fersmite (CaNb₂O₆), migration of the Ca vacancy, ion charge: 2, path: the easiest by ML-HSE06 on a learned potential's paths => migration barrier 1.55 eV
Na14Ni2O9 in P-3, Na migration by the vacancy mechanism, charge: 1, path: the easiest by ML-r2SCAN+U on a learned potential's paths => migration barrier 0.47 eV
HfTe in Fm3̄m, migration of the Te vacancy, path: the easiest by ML-r2SCAN on a learned potential's paths => migration barrier 1.19 eV
CaPtO₂ in R3̄m, migration of the Ca vacancy, ion charge: 1, path: the easiest by ML-HSE06 on a learned potential's paths => migration barrier 1.25 eV
CdAlBiTe in Pmm2, migration of the Cd vacancy, path: the easiest by ML-r2SCAN+rVV10 on a learned potential's paths => migration barrier 0.72 eV
Ca₅Ta₄O₁₅ in P3̄m1, migration of the Ca vacancy, ion charge: 2, path: the easiest by ML-HSE06 on a learned potential's paths => migration barrier 0.79 eV
Cs₂SnTe₄ in Pnma, interstitial Sn (Snᵢ) diffusion, ion charge: 1, path: the easiest by ML-HSE06 on a learned potential's paths => migration barrier 0.43 eV
Hf₅In₂B₈ in Immm, interstitial In (Inᵢ) diffusion, path: the easiest by ML-r2SCAN on a learned potential's paths => migration barrier 0.48 eV
BeGa₂SbAs₂ in P4̄m2, interstitial Ga (Gaᵢ) diffusion, path: the easiest by ML-r2SCAN+rVV10 on a learned potential's paths => migration barrier 0.43 eV
Ge5Si3O16 in Cmmm, O migration by the vacancy mechanism, charge: -2, path: the easiest by ML-HSE06 on a learned potential's paths => migration barrier 1.60 eV
Y₄Mg₃Mn₆In₂Sn in Amm2, migration of the Mn vacancy, path: the easiest by ML-r2SCAN on a learned potential's paths => migration barrier 0.99 eV
TlSbO2 in Cc, Tl migration by the interstitial mechanism, charge: 1, path: the easiest by ML-r2SCAN on a learned potential's paths => migration barrier 0.14 eV